Properties predicted by machine learning for known or invented materials:

Calculations on La2Y2Te3P in R3m with ML-r²SCAN+rVV10 yield a bulk modulus under hydrostatic loading of 67 GPa. With ML-r2SCAN, we obtain for Cr₃Ga₂S₂ in #166 a bulk modulus under hydrostatic loading of 64 GPa. Calculations on EuV2Mg20 in Fd-3m with ML-r2SCAN yield a bulk modulus under hydrostatic loading of 43 GPa. Calculations on Ge2Mo2Al3 in R-3m with ML-r2SCAN yield a bulk modulus under hydrostatic loading of 147 GPa.